Rough figures, taken from calculations and perturbed at random

[approximate HSE06] monoclinic ZrO2, one N atom in place of a host O atom directly beside F substituting for O (remark: F_O–N_O(+6) may not be converged; F_O–N_O(+5) may not be converged): charge transition level (+6/+5) below the conduction band minimum = 4.33 eV
[approximate HSE06] molybdenite (MoS2) (P63/mmc), first-neighbour pair formed by a single N atom replacing S and Ta occupying one Mo site: depth of the -1/-2 level below the CBM = 0.72 eV